Estimates, from a fitted model

Each compound, then its ML-estimated bulk modulus B [GPa]
Na(OsSb3)4 is 106
Nd2Co2S5 is 83
NaFe4Se5 is 29.2
orthorhombic Ta0.7W0.3B (space group Cmcm) is 322
Pt(PS3)2 is 23.3
NiFeO2 is 162
Pd0.95Zn0.05 is 187
Y0.7Er0.3MgCu is 60
YbP2 is 82
MgIr2Sn is 197
Co0.79Zn0.21O is 171
Zn2W3C is 234
LaSc5CuO10 is 163
Pt0.6Be0.4 is 245
TlP is 55
NaBiSi3O8 is 59
TbRu4Sb12 is 102
KCoFeF6 is 47.0
Y3Fe2Bi2O8Cl3 is 68
EuMn2Bi2 is 35.3
BeNiGe2O6 (space group C2/c) is 141
orthorhombic NdGaS3 (space group Pnma) is 77
Ba3W0.75Mo0.25SbO8.5 is 89
SrCr(CO3)2 is 84